A fitted model's guesses for possibly hypothetical materials (not first-principles results).

- PtSe2 (0001)/InN (0001)A stack: ML-r²SCAN+rVV10 with HSE06 band edges (remark: this method failed a lab check) hole barrier 1.51 eV
- I4/mcm Ni2B(101) on R-3m Ca2AsI(10-14): ML-r²SCAN+rVV10 with HSE06 band edges (remark: this method failed a lab check) hole barrier 1.06 eV
- Fm-3m Cu(100) on I41/amd ThSiO4(110), fit 3: ML-r²SCAN+rVV10 with HSE06 band edges (remark: this method failed a lab check) hole barrier 4.57 eV
- ScPt3 (100)/HgO2H2 (101) (P212121) stack: ML-r²SCAN+rVV10 with HSE06 band edges (remark: this method failed a lab check) hole barrier 2.61 eV
- P6422 TaSi2(10-10) on P-3m1 La2O3(0001): ML-r²SCAN+rVV10 with HSE06 band edges (remark: this method failed a lab check) hole barrier 3.74 eV
- P-6m2 WC(11-20) on C2/c SrAl4O7(110), fit 2: ML-r²SCAN+rVV10 with HSE06 band edges (remark: this method failed a lab check) hole barrier 4.06 eV
- Ca (100)/InSe (0001) (P63/mmc) stack: ML-r²SCAN+rVV10 with HSE06 band edges (remark: this method failed a lab check) hole barrier 0.59 eV
- Immm Nb3B4(001) on P4/nmm BaHfN2(001): ML-r²SCAN+rVV10 with HSE06 band edges (remark: this method failed a lab check) hole barrier 2.08 eV
- Fm-3m Al(100) on R-3m KLaTe2(0001): ML-r²SCAN+rVV10 with HSE06 band edges (remark: this method failed a lab check) hole barrier -0.10 eV
- TbAs (100)/V2O5 (001) stack: ML-r²SCAN+rVV10 with HSE06 band edges (remark: this method failed a lab check; 4f levels left out) hole barrier 2.42 eV
- Ru2Si (010)/Bi2O2Te (101) stack: ML-r²SCAN+rVV10 with HSE06 band edges (remark: this method failed a lab check) hole barrier 0.73 eV
- Ta (110)/cubic GaN (110) stack: ML-r²SCAN+rVV10 with HSE06 band edges (remark: this method failed a lab check) hole barrier 2.41 eV
- Cu (111)/BAs (111)B stack: ML-r²SCAN+rVV10 with HSE06 band edges (remark: this method failed a lab check) hole barrier 0.37 eV
- Nb3S4 (10-10)/Ba2ZnN2 (001) stack: ML-r²SCAN+rVV10 with HSE06 band edges (remark: this method failed a lab check) hole barrier 0.76 eV
- LaPd3 (110)/Sc2Si2O7 (010) stack: ML-r²SCAN+rVV10 with HSE06 band edges (remark: this method failed a lab check) hole barrier 4.48 eV
- MnIr (112)/TiO2 (101) (I41/amd) stack: ML-r²SCAN+rVV10 with HSE06 band edges (remark: this method failed a lab check) hole barrier 3.32 eV
- Fm-3m NbN(100) on P63mc ScN(10-10): ML-r²SCAN+rVV10 with HSE06 band edges (remark: this method failed a lab check) hole barrier 2.04 eV
- VNi3 (112)/SiO2 (100) (P41212) stack: ML-r²SCAN+rVV10 with HSE06 band edges (remark: this method failed a lab check) hole barrier 4.32 eV
- Ta2C (0001)/MgO (100) stack, lattice match 2: ML-r²SCAN+rVV10 with HSE06 band edges (remark: this method failed a lab check) hole barrier 3.96 eV
- P63/mcm Ti5Si3(10-10) on P-3m1 Pr2O3(0001): ML-r²SCAN+rVV10 with HSE06 band edges (remark: this method failed a lab check; 4f levels left out) hole barrier 4.15 eV
- IrSi (010)/CaMoO4 (112) stack: ML-r²SCAN+rVV10 with HSE06 band edges (remark: this method failed a lab check) hole barrier 4.28 eV
- Pm-3m HoMg(100) on I-42d AgAlTe2(110): ML-r²SCAN+rVV10 with HSE06 band edges (remark: this method failed a lab check; 4f levels left out) hole barrier 1.28 eV
- YAg (100)/LiC (101) stack: ML-r²SCAN+rVV10 with HSE06 band edges (remark: this method failed a lab check) hole barrier 4.16 eV
- InTe (111)/ScPtSb (110) stack: ML-r²SCAN+rVV10 with HSE06 band edges (remark: this method failed a lab check) hole barrier -0.15 eV